Machine-learning estimates, not calculations

Crystal, Space group, Case, Functional, Binding energy of the neutral pair [eV]
4H-SiC, P63mc, P replacing a Si atom paired with a Li_i interstitial, ML-predicted HSE06, 1.04